Every entry in this file is a machine-learned estimate of what the listed functional would return, not a calculated or measured result. Some random noise has been added.

The ML-estimated hybrid DFT (HSE06) value of the binding energy (positive if they attract) (between neutral defects) for interstitial Ti neighboring Co on a lattice site in Ge is 2.51 eV.
Within the ML-estimated hybrid DFT (HSE06) approximation, the E$_{bind}$ (isolated defects minus complex) for neutral pair from neutral constituents for Pt at a substitutional site paired with Sn at a substitutional site in diamond-cubic Ge takes the value about 0.3 eV.
Estimated pairing energy (neutral defects, positive = bound) for a copper–beryllium defect pair (Cu(Ge)–Be(Ge)) in diamond-cubic Ge (ML-estimated hybrid DFT (HSE06)): 0.7 eV.
Entry for a pair made of an Al interstitial and a Pt dopant on a Si site in zinc-blende Si0.5Ge0.5 (ordered alloy phase): ML-estimated hybrid DFT (HSE06) binding energy Eb (isolated defects minus complex) for neutral pair from neutral constituents = 2.17 eV.
Applied to the complex formed when interstitial Al joins a vacancy with one Ga on neighbouring lattice sites in germanium (Ge), ML-estimated hybrid DFT (HSE06) gives the trapping energy (energy released when the neutral cluster binds one more neutral interstitial) as 5.04 eV.
What does ML-estimated hybrid DFT (HSE06) give for the Eb for neutral defects (positive if bound) of a magnesium–strontium defect pair (Mg_Si–Sr_Si) in silicon (Si)? 2.5 eV.
The ML-estimated hybrid DFT (HSE06) number for the stepwise interstitial binding energy of the vanadium interstitial trapped by a monovacancy with one Sb substituted in its first shell in diamond cubic silicon (#227) (remark: all defects neutral) is 2.8 eV.
The entry for the Ba_Si-N_i associate in zinc-blende SiGe (F-43m, ordered mixed crystal) records the ML-estimated hybrid DFT (HSE06) pair binding energy (energy released on pairing) for neutral defects as about 1.55 eV.
The ML-estimated hybrid DFT (HSE06) prediction for the trapping energy (energy released when the neutral cluster binds one more neutral interstitial) of diamond-cubic Ge (Fd3̄m, cubic) containing a single Ru interstitial attached to a vacancy decorated with three B on adjacent substitutional sites is 4.39 eV.
ML-estimated hybrid DFT (HSE06) | La on Ge's site next to Ni on Si's site in zinc-blende SiGe (F-43m, an ordered alloy) | pairing energy for neutral pair from neutral constituents (> 0 is attractive) | 2.0 eV
With the ML-estimated hybrid DFT (HSE06) functional, the interstitial binding energy (relative to the existing neutral cluster and a distant neutral interstitial, positive if bound) for the B interstitial held at the vacancy-centred SbV cluster in diamond cubic Si (Fd-3m) works out to 6.59 eV.
Using ML-estimated hybrid DFT (HSE06), we find that the capture energy (drop in energy on adding one neutral interstitial to the neutral cluster) for a complex of one vacancy and four C on adjoining lattice sites in Si-I after capturing an interstitial Nb atom is about 3.59 eV.
The ML-estimated hybrid DFT (HSE06) data give the pairing energy for neutral defects (isolated defects minus complex) for the complex formed by interstitial Ti and a substitutional Ru atom in diamond cubic Si as about 1.55 eV.
The ML-estimated hybrid DFT (HSE06) value of the complex binding energy (energy released on pairing) for neutral pair from neutral constituents for the complex formed by an interstitial Li atom and substitutional Bi in diamond-cubic Ge (Fd-3m, #227) is 0.3 eV.
